Surrogate-model predictions

Calculations on Cu3Sn(001) with a V3S(101) overlayer with ML-estimated r2SCAN+rVV10 yield an interface separation energy of 2.43 J/m².
Calculations on TiAl3(112) with a monoclinic MoO2(010) overlayer with ML-estimated r2SCAN+rVV10 yield an interface separation energy of 2.77 J/m².
Calculations on Cu3Au(100) with a Ru(10-10) overlayer with ML-estimated r2SCAN+rVV10 yield an interface separation energy of 4.1 J/m².
Calculations on P4/mmm CoPt(100) on P42/nmc Nb4O5(100) with ML-estimated r2SCAN+rVV10 yield an interface separation energy of 3.65 J/m².
Calculations on MnAl(001) with a NbB2(0001) overlayer with ML-estimated r2SCAN+rVV10 yield an interface separation energy of 5.21 J/m².
With ML-estimated r2SCAN+rVV10, we obtain for P63/mmc Ru2B3(10-10) on I4/mmm In(101) an interface separation energy of 2.27 J/m².
With ML-estimated r2SCAN+rVV10, we obtain for Fm-3m Ag(110) on R-3m NaScO2(10-14) (remark: this method failed a lab check: work of separation) an interface separation energy of 0.64 J/m².
Calculations on MnTiO3(0001) with a HoTe(100) overlayer with ML-estimated r2SCAN+rVV10 (remark: this method failed a lab check: work of separation) yield an interface separation energy of 1.37 J/m².
With ML-estimated r2SCAN+rVV10, we obtain for Fd-3m Ca2Ta2O7(110) on Fd-3m Gd2Sn2O7(110) an interface separation energy of 1.38 J/m².
With ML-estimated r2SCAN+rVV10, we obtain for Na2PtO2(011) with a cubic TaN(100) overlayer (remark: this method failed a lab check: work of separation) an interface separation energy of 0.92 J/m².
Calculations on Pnnm NiSb2(010) on Fd-3m La2Sn2O7(100) with ML-estimated r2SCAN+rVV10 (remark: this method failed a lab check: work of separation) yield an interface separation energy of 0.76 J/m².
Calculations on the La(111)/YSi(010) (CrB type) interface with ML-estimated r2SCAN+rVV10 (remark: this method has passed no lab check, and failed one on pairs that react) yield a work of interfacial separation per unit area of 1.78 J/m².
Calculations on Ni3Sn4(001) with a LaGa2(10-12) overlayer with ML-estimated r2SCAN+rVV10 yield an interface separation energy of 1.91 J/m².
Calculations on Ni2In3(01-11) with a Ti8Se3(20-1) overlayer with ML-estimated r2SCAN+rVV10 yield an interface separation energy of 3.26 J/m².
Calculations on SrF2(110) with a MoN(10-10) overlayer with ML-estimated r2SCAN+rVV10 (remark: this method failed a lab check: work of separation) yield an interface separation energy of 0.85 J/m².
With ML-estimated r2SCAN+rVV10, we obtain for I4/mmm Pt2Si(100) on Cmmm BiTi8O7(010) an interface separation energy of 2.6 J/m².
Calculations on V6Si5(010) with a Fe3Al2Si4(010) overlayer with ML-estimated r2SCAN+rVV10 yield an interface separation energy of 3.78 J/m².
Calculations on Pm-3m TbHg(110) on R-3c LaCuO3(10-14) with ML-estimated r2SCAN+rVV10 yield an interface separation energy of 4.6 J/m².
Calculations on Fm-3m VN(100) on Fm-3m Pt(110) with ML-estimated r2SCAN+rVV10 yield an interface separation energy of 2.71 J/m².
Calculations on Ag3Sn(100) with a Fe(111) overlayer with ML-estimated r2SCAN+rVV10 yield an interface separation energy of 2.59 J/m².
With ML-estimated r2SCAN+rVV10, we obtain for ScNbO4(010) with a Nb3Te(110) overlayer (remark: this method failed a lab check: work of separation) an interface separation energy of 2 J/m².
With ML-estimated r2SCAN+rVV10, we obtain for P63/mcm Zr5Al3C(10-10) on Pm-3m YPd3(100) an interface separation energy of 4.29 J/m².
With ML-estimated r2SCAN+rVV10, we obtain for P-3m1 PtSe2(0001) on Pm-3m SrHg(111) an interface separation energy of 1.14 J/m².
Calculations on YGe3(001) with a WN(10-12) overlayer with ML-estimated r2SCAN+rVV10 yield an interface separation energy of 3.23 J/m².